{"compound": "Mn7O45Ti16", "space_group": "P21/c", "method": "ML-PBEsol+U", "reflectance R (hν < Eg)": 0.235}